Approximate values from a learned model for known or invented materials (not first-principles results):

[ML-r2SCAN with HSE06 band edges] Ca2SnO4 (calcium orthostannate) [Pbam], Rh on the O site (remark: further charges may be stable): (0/-1) level relative to the valence band maximum = 3.11 eV